Machine-learning estimates, not calculations

PrCd(100) (Pm-3m) grown on MoS2(0001) (P6_3/mmc) by ML-r2SCAN+rVV10 (remark: this method failed a lab check: work of separation) → separation work 1.53 J/m²
La(111)/Nb2C(0001) by ML-r2SCAN+rVV10 (remark: this method has passed no lab check, and failed one on pairs that react) → ideal work of separation (W_sep) 3 J/m²
I4/mmm TiH2(112) on Fm-3m Pb(111) by ML-r2SCAN+rVV10 → separation work 1.34 J/m²
Fd-3m NdPt2(111) on Fm-3m Al(111) by ML-r2SCAN+rVV10 → separation work 3.36 J/m²
BaF2(110) (Fm-3m) grown on HgI2(001) (P4_2/nmc) by ML-r2SCAN+rVV10 → separation work 0.19 J/m²
YSb(100) (Fm-3m) grown on PbS(100) (Fm-3m) by ML-r2SCAN+rVV10 (remark: this method failed a lab check: work of separation) → separation work 1.21 J/m²
ZrTe2(0001) (P-3m1) grown on NbRh3(111) (Pm-3m) by ML-r2SCAN+rVV10 → separation work 1.63 J/m²
WTe2(001) (Pmn2_1) grown on Pr2O2Te(101) (I4/mmm) by ML-r2SCAN+rVV10 (remark: this method failed a lab check: work of separation) → separation work 0.38 J/m²